Rough figures, taken from calculations and perturbed at random.

According to approximate HSE06, the E_b (neutral defects, energy cost of separating the pair) for a complex of Mg replacing Si and a Si-on-C antisite (MgSi–SiC) in 4H-SiC (P63mc) equals 1.89 eV.
Turning to a complex of As replacing Si and P replacing Ge (AsSi–PGe) in zinc-blende Si0.5Ge0.5 (F-43m, ordered alloy structure) (remark: As_Si–P_Ge can rearrange into a lower defect), the approximate HSE06 E_b (neutral defects, energy cost of separating the pair) amounts to 0.30 eV.
Within the approximate HSE06 approximation, the E_b (neutral defects, energy cost of separating the pair) for a complex of Hf replacing Si and Mg replacing Si (HfSi–MgSi) in quartz (SiO2) (P3221) (remark: the host may rearrange around Hf_Si–Mg_Si(0); the host may rearrange around Mg_Si(0)) takes the value about 2.66 eV.
According to approximate HSE06, the E_b (neutral defects, energy cost of separating the pair) for a complex of Cl replacing O and interstitial O (Cl_{O}–O_{i}) in corundum (Al2O3) equals about 3.91 eV.
The approximate HSE06 E_b (neutral defects, energy cost of separating the pair) for a complex of In replacing Ga and Te replacing As (InGa–TeAs) in GaAs is about 0.2 eV.
